Please note that all values here are machine-learned estimates of the indicated method's results, not actual calculations or measurements. Some random noise has been added.

With exchange and correlation described by ML-estimated r2SCAN, the relaxed separation work (lower of the values for leaving the impurity on the film or on the substrate) for the Cr(110)/N-ended ε-TaN-type TaN(11-21) interface after the addition of N at 3/4 monolayer coverage (remark: not checked against measurements) is 1.56 J/m².
Modelling Pt3Sn(111) bonded to wolframite-type InTaO4(010) with 10.0 atoms/nm² of N in between (remark: this method failed a lab check: a work of adhesion's change between two substrates) with ML-estimated r2SCAN+rVV10, one finds that the work of adhesion (energy per area to part the interface into relaxed surfaces, leaving the impurity where the energy is lower) is about 0.38 J/m2.
Turning to Na(110)/rhombohedral perovskite-type LaAlO3(10-10) with 8.6 atoms of H per square nanometre between film and substrate (remark: this method failed a lab check: a work of adhesion's change between two substrates), the ML-estimated r2SCAN+rVV10 interfacial work of separation amounts to 0.9 J/m².
The value we adopt for the ML-estimated r2SCAN relaxed work of separation (impurity left on the energetically preferred surface) of the CuAu(101)/ZnF2(110) (rutile structure) interface with Zr at a coverage of 0.70 ML (remark: not checked against measurements) is 2.01 J/m2.
Applied to Cu(111) deposited over a sheet density of 1.2e15 F atoms per cm² on Ti2N(111) (anti-rutile structure) (remark: this method has passed no lab check, and failed one on pairs that react), ML-estimated r2SCAN+rVV10 gives the interfacial work of separation as about 0.6 J/m².
The value we adopt for the ML-estimated r2SCAN interfacial work of separation of Mo(110) bonded to tetragonal zirconia-type ZrO2(001) with Mg impurities at 1.1e15 cm⁻² in between (remark: not checked against measurements) is 1.13 J/m2.
With the ML-estimated r2SCAN functional, the work of adhesion (energy per area to part the interface into relaxed surfaces, leaving the impurity where the energy is lower) for the In(101)/HfSi(111) (FeB structure) junction incorporating 1.00 ML of B (remark: not checked against measurements) works out to 0.5 J/m².
For the relaxed work of separation (impurity left on the energetically preferred surface) for the Ir(001)/Ga2O3(100) (β-gallia structure) junction incorporating O at a dose of 1.0e15 cm^-2 (remark: not checked against measurements), the ML-estimated r2SCAN value is 0.0 J/m2.
For the Rh(111)/delafossite-type PdCoO2(01-12) stack with 0.58 ML of Zr between the layers (remark: not checked against measurements), the work of separation after relaxation at the ML-estimated r2SCAN level of theory is about 3.06 J/m².
Note that the ML-estimated r2SCAN relaxed work of separation (cost per unit area of detaching the film, with the impurity on the more favourable face) for the NiAl(110)/N-ended ε-TaN-type TaN(11-21) stack with 8.6e14 P atoms per square centimetre between the layers (remark: not checked against measurements) is 1.8 J/m2.
The value we adopt for the ML-estimated r2SCAN+rVV10 impurity-modified work of separation of zircon-type ZrSiO4(101) coated with Sn(100), with 9.1 atoms/nm² of B at the boundary (remark: this method failed a lab check: a work of adhesion's change between two substrates) is about 0.8 J/m2.
